Rough figures, taken from calculations and perturbed at random

Compound	Symmetry	System	Theory	Charge-state transition level (2-/1-) referenced to the VBM [eV]
monoclinic HfO2	P21/c	Zr on Hf's site next to a vacancy of O	approximate HSE06	5.43